Estimated by a model fitted to DFT

lead(001) in contact with magnesium silicon nitride (100) by ML-estimated r²SCAN+rVV10 (remark: this method failed its lab check) -> interfacial work of separation 0.86 J/m²
P4/mbm Hf3Ge2(100) on P42/mnm MoO2(100) by ML-estimated r²SCAN+rVV10 -> interfacial work of separation 2.68 J/m²
rhenium(10-10) [P63/mmc] grown on niobium-germanium(111) [Pm-3n] by ML-estimated r²SCAN+rVV10 -> interfacial work of separation 4.57 J/m²
aluminum(001) in contact with cuprous oxide (111) by ML-estimated r²SCAN+rVV10 (remark: this method failed a lab check: a work of adhesion's change between two substrates) -> interfacial work of separation 2.33 J/m²